Wherever a method is named below, the value is a machine-learned estimate of what it would give, not a calculation or measurement. Some random noise has been added.

The value we adopt for the ML-predicted HSE06 binding energy of the nearest-neighbour pair of a single Ca atom replacing W and As occupying one Se site in ML WSe2 (remark: all defects neutral) is about -0.09 eV.
For the interface between Ir(111) and ruthenium diboride-type OsB2(210) containing 7.5 S atoms per square nanometre (remark: not checked against measurements), we find the ML-predicted r2SCAN relaxed film-substrate work of separation to be 0.75 J/m^2.
The predicted pair binding energy (neutral pair from neutral constituents, positive if bound) for interstitial Cl next to interstitial Hf in cubic BAs (F-43m), using ML-predicted HSE06, is 1.5 eV.
Our ML-predicted HSE06 estimate of the pairing energy (positive = bound) for neutral defects for Co at an interstitial site next to P at the N position (Co_i–P_N) in sinoite (Si2N2O) is 1.9 eV.
In the case of interstitial Cu held at a dopant-vacancy complex of composition C2V in Si-I, the sequential binding energy (energy with which the preformed neutral cluster holds one further neutral interstitial) from ML-predicted HSE06 is about 3.54 eV.
ML-predicted r2SCAN puts the solute segregation energy (energy with the dopant at its preferred interface site less that with it in the semiconductor) for Mo at an interstitial site located at the Ge(001)/Pt5Ga3 boundary (remark: an idealized interface) at about -2.0 eV.
Note on Al-terminated 312 MAX-type Ti3AlC2(0001) coated with Ir(111), with N at a coverage of 0.67 ML at the boundary (remark: not checked against measurements): interfacial work of separation with ML-predicted r2SCAN is 3.8 J/m^2.
Entry for the Zr_i defect at an interface site in the Au/Si(111) stack (remark: an idealized interface): ML-predicted r2SCAN solute segregation energy (energy with the dopant at its preferred interface site less that with it in the semiconductor) = -3.2 eV.
Note on the Fe–C complex (Fe_Si–C_Si) in diamond cubic silicon: binding energy Eb for neutral pair from neutral constituents (energy released on pairing) with ML-predicted HSE06 is 0.9 eV.
If ML-predicted r2SCAN is used for C at a site normally held by Ge at the interface of Ge(111) with an overlayer of Y5Ge3 (remark: an idealized interface), the resulting segregation energy (dopant energy at the best interface site minus that inside the semiconductor) is -0.85 eV.
The short answer is that the ML-predicted HSE06 pairing energy (> 0 is attractive) for neutral defects for a Pt interstitial next to a Fe interstitial in Si-I is 1.1 eV.
As for the Se-Ba pair (Se_{P}–Ba_{In}) in zinc blende InP, the binding energy of the complex (neutral pair from neutral constituents, energy cost of separating the pair) with ML-predicted HSE06 comes out at 2.18 eV.
If ML-predicted HSE06 is used for the defect in Si-I made by adding Mo at an interstitial site to a vacancy whose nearest neighbours include three Zn (remark: all defects neutral), the resulting binding energy of the added interstitial is 2.4 eV.
Within the ML-predicted HSE06 approximation, the pairing energy (energy cost of separating the pair) for neutral defects for a pair made of substitutional Mn and a vanadium interstitial defect in Si takes the value about 2.7 eV.
The ML-predicted HSE06 result for the overall cluster binding energy (all species neutral, positive when more stable than the fully separated parts) of a vacant site bordered by two Te and two As in substitutional positions in diamond-cubic Ge (Fd-3m) is 8.1 eV.
For reference, the ML-predicted r2SCAN interface segregation energy (referenced to the dopant inside the semiconductor, negative if the best interface site attracts it) for Sc at an interstitial site at the interface of Si(001) with an overlayer of a-Zr0.7La0.3O1.85 (remark: an idealized interface; a learned potential made the glass) is -3.5 eV.
We consider a vacancy of In next to Al on Ga's site in CuAu-I ordered InGaAs2 (P-4m2, an ordered alloy), for which the ML-predicted HSE06 binding energy for neutral pair from neutral constituents (energy cost of separating the pair) is -0.2 eV.
The ML-predicted HSE06 binding energy (neutral pair from neutral constituents, energy released on pairing) for an Au_{i}-Fe_{i} pair in cubic BAs is 1.52 eV.
